# Output of a DFT surrogate for real and hypothetical materials (not calculations)

Au2RuLa4 in C2/m by ML-r²SCAN → interband contribution to ε2 at 0.5 eV 66
CaCoIn in P4mm by ML-r²SCAN → magnetic moment 0.066 μ_B/atom
Ta4Ca5O15 in P321 by ML-r²SCAN → estimated min. direct gap 4.09 eV
PdGa2AlHf10 in C2/m by ML-r²SCAN → density of states at the Fermi energy 0.78 per eV per atom
AuCuSiSe3 in Cc by ML-r²SCAN+rVV10 → estimated min. direct gap 1.23 eV
Cu2In in Cmcm by ML-r²SCAN → sound velocity vT (shear mode) 2.05 km/s
Pt2ZrYSb2 in Pm by ML-r²SCAN → spacing of the two lowest CBs 0.06 eV
Al2CoSi in P21/c by ML-r²SCAN → average sound velocity 4.95 km/s
Fm-3m Al(111) on P63/mmc Mg3BN3(10-10) by ML-r²SCAN+rVV10 → shortest nearest-neighbour distance across the interface 1.88 Å
Rb2Pu2O7 in Imma by ML-r²SCAN+U → second-order elastic constant C12 51 GPa
Ta2SrSi6 in C222 by ML-r²SCAN → spectral reflectance R(λ) at 450 nm 50.3 %
IrTeSe in Pca21 by ML-r²SCAN+rVV10 → E 156 GPa
V2TiO6 in Cm by ML-r²SCAN+U and HSE06 → highest longitudinal piezoelectric constant e 2.04 C/m2
LiAs2 in P21/c by ML-r²SCAN → IR intensity of the most intense mode 108 km/mol
ordered Ba0.5Sr0.5Ca3Cu in I4/mcm by ML-r²SCAN → density of states at the Fermi energy 0.82 per eV per atom
Ga3PdTa in Cmcm by ML-r²SCAN → sound velocity vT (shear mode) 2.40 km/s
CdAgCa3As2Te2 in R3m by ML-r²SCAN → interband contribution to ε2 at 0.75 eV 8.5
La4PdSe2Ru in P2/m by ML-r²SCAN+rVV10 → free-carrier plasma energy without interband screening 2.90 eV
Tl2GeF6 in P-3m1 by ML-r²SCAN → F_vib including zero-point energy at 50 K 43.0 meV/atom
GaPt6Ni2 in P42/mnm, (110) slab by ML-r²SCAN → direction-averaged surface stress (tensile positive) 2.78 N/m
In0.875Ga0.125As/Al0.6875Ga0.3125Sb on GaSb(110) by ML-HSE06+SOC → estimated band gap Eg of Al0.6875Ga0.3125Sb 1.30 eV
PdC2Pt4 in C2/m by ML-r²SCAN → VLT (10 nm film) 24.5 %
BiNaO2 in Pc by ML-optB86b-vdW → theoretical density 6.78 g/cc
SrCo(VO4)2 in R-3 by ML-r²SCAN+U and HSE06 → IR intensity of the most intense mode 6267 km/mol
Al2Au3 in I4/mmm by ML-r²SCAN → E_coh 3.78 eV/atom
ordered Ba1.5Sr0.5MgS3 in Fmmm by ML-r²SCAN+rVV10 shifted to the HSE06 gap → photon energy hν at the 10 per micron onset of direct absorption 4.18 eV
RbSbCo2O6 in Pca21 by ML-r²SCAN shifted to the HSE06 gap → photon energy hν at the 1 per micron onset of direct absorption 3.65 eV
Zn2(SeO3)(SeO4) in P-1, at 300 K by ML-r²SCAN → cutoff frequency for 90% of the phonon heat transport 156 cm^-1
Ru3La2Si in R-3m by ML-r²SCAN → interband contribution to ε2 at 1.5 eV 32.0
Sr2EuAs2Se8 in R-3m by ML-r²SCAN → theoretical density 4.97 g/cc
ordered CsCd0.25Mg0.75F3 in R-3m by ML-r²SCAN+U → constant-volume specific heat (Cv, 298 K) 0.470 J/g·K
FeVBePN3O14 in P1 by ML-r²SCAN+U → electron density-of-states effective mass 17.4 m₀